Surrogate-model predictions

Task: estimate the ML-estimated HSE06 result for a vacancy of Zr next to interstitial Co in monoclinic ZrO2 (P21/c).
Answer: binding energy of the complex for V<sub>Zr</sub>[4-] + Co<sub>i</sub>[0] → (V<sub>Zr</sub>–Co<sub>i</sub>)[4-] (> 0 is attractive) 1.54 eV